Estimates for ideal, clean interfaces

According to ML-predicted r²SCAN+rVV10, bct In (001) grown on face-centered cubic Pt (100) has a work of separation of 3.82 J/m².
According to ML-predicted r²SCAN+rVV10, hexagonal YGa2 (11-20) grown on cubic Na2Se (111) (remark: this method failed a lab check: work of separation) has a work of separation of 0.71 J/m².
According to ML-predicted r²SCAN+rVV10, CsCl-type YbPd (110) grown on tetragonal CuGaS2 (101) (remark: this method failed a lab check: work of separation) has a work of separation of 2.04 J/m².
According to ML-predicted r²SCAN+rVV10, cubic Fe (100) grown on tetragonal TlInSe2 (110) (remark: this method failed a lab check: work of separation) has a work of separation of 1.82 J/m².
According to ML-predicted r²SCAN+rVV10, Fd-3m CoAl2O4(100) on R-3m CuInO2(11-20) has a work of separation of 1.67 J/m².
At the ML-predicted r²SCAN+rVV10 level, CsCl-type TiRe (110) grown on orthorhombic Ir2Si (100) shows a work of separation of 5.39 J/m².
According to ML-predicted r²SCAN+rVV10, Pm-3m ErMg(111) on I4/mmm NbGa3(101) has a work of separation of 2.99 J/m².
According to ML-predicted r²SCAN+rVV10, orthorhombic ScSi (010) grown on rhombohedral BaTiO3 (11-20) (remark: this method failed a lab check: work of separation) has a work of separation of 1.51 J/m².